A fitted model's guesses for materials that may not exist:

[ML-r²SCAN+rVV10] RbInMo₂O₁₂ [R-3], (11-26) slab: surface energy per unit area = 0.37 J/m^2
[ML-r2SCAN meta-GGA] Ba6La4Zn10In3Te2 [I4/mmm]: modulus of rigidity (G) = 20.7 GPa